Estimated by a model fitted to DFT

ML-predicted HSE06 hybrid DFT predicts that the lithium-phosphorus pair (Li_i–P_Si) in α-quartz SiO2 (P3_221) (remark: shallow levels aren't counted) has a (0/2−) thermodynamic transition level above the valence band edge of 7.59 eV.

surrogate HSE06 hybrid DFT gives a complex of a vanadium interstitial defect and an iron dopant on a beryllium site in alpha-BeO (remark: shallow levels aren't counted) a (2−/3−) thermodynamic transition level above the valence band edge of 9.06 eV.

ML-predicted HSE06 hybrid DFT gives the zirconium-chlorine pair (Zr_B–Cl_N) in c-BN (remark: shallow levels aren't counted) a (0/−) thermodynamic transition level above the valence band edge of 5.43 eV.

ML-estimated HSE06 hybrid DFT gives the tin-molybdenum pair (Sn_Zn–Mo_Zn) in wurtzite ZnO (remark: shallow levels aren't counted) a (5+/4+) thermodynamic transition level above the valence band edge of 0.28 eV.

ML-predicted HSE06 hybrid DFT predicts that the copper-silicon pair (Cu_i–Si_Ca) in α-CaF2 (remark: shallow levels aren't counted) has a (3+/+) thermodynamic transition level above the valence band edge of 5.72 eV.

surrogate HSE06 hybrid DFT predicts that interstitial F next to interstitial Si in diamond cubic Si (Fd-3m) (remark: shallow levels aren't counted) has a (+/−) thermodynamic transition level above the valence band edge of 0.96 eV.

ML-predicted HSE06 hybrid DFT gives a complex of a vanadium interstitial defect and a sodium interstitial defect in diamond (C) (remark: shallow levels aren't counted) a (3+/2+) thermodynamic transition level above the valence band edge of 1.04 eV.

ML-HSE06 hybrid DFT gives the yttrium-fluorine pair (Y_Sc–F_O) in bixbyite Sc2O3 (remark: shallow levels aren't counted) a (−/3−) thermodynamic transition level above the valence band edge of 5.69 eV.

ML-HSE06 hybrid DFT gives the germanium-carbon pair (Ge_i–C_Si) in zinc-blende SiGe (modeled as an ordered alloy) (remark: shallow levels aren't counted) a (2+/0) thermodynamic transition level above the valence band edge of 0.43 eV.

ML-HSE06 hybrid DFT predicts that the rhenium-boron pair (Re_Ga–B_In) in Ga1 In1 O4 Zn1 (P2/m) (modeled as an ordered alloy) (remark: shallow levels aren't counted) has a (4+/3+) thermodynamic transition level above the valence band edge of 1.34 eV.

surrogate HSE06 hybrid DFT predicts that the potassium-nitrogen pair (K_i–N_C) in 4H-SiC (P6_3mc) (remark: shallow levels aren't counted) has a (2+/0) thermodynamic transition level above the valence band edge of 2.68 eV.

estimated HSE06 hybrid DFT predicts that the sodium-carbon pair (Na_i–C_i) in w-AlN (remark: shallow levels aren't counted) has a (5+/3+) thermodynamic transition level above the valence band edge of 0.29 eV.

ML-HSE06 hybrid DFT gives the titanium-iron pair (Ti_Zr–Fe_Zr) in m-ZrO2 (remark: shallow levels aren't counted) a (−/2−) thermodynamic transition level above the valence band edge of 3.3 eV.

ML-predicted HSE06 hybrid DFT predicts that Mg on Hf's site next to Na on Zr's site in HfZrO4 (Pc) (an ordered alloy) (remark: shallow levels aren't counted) has a (2−/3−) thermodynamic transition level above the valence band edge of 1.59 eV.

estimated HSE06 hybrid DFT predicts that the iron-lanthanum pair (Fe_i–La_Hf) in Hf1 O2 (Pca2_1) (remark: shallow levels aren't counted) has a (0/−) thermodynamic transition level above the valence band edge of 3.8 eV.

estimated HSE06 hybrid DFT predicts that Ti on Ga's site next to a vacancy of In in CuAu-I ordered InGaAs2 (P-4m2) (an ordered alloy) (remark: shallow levels aren't counted) has a (−/2−) thermodynamic transition level above the valence band edge of 0.55 eV.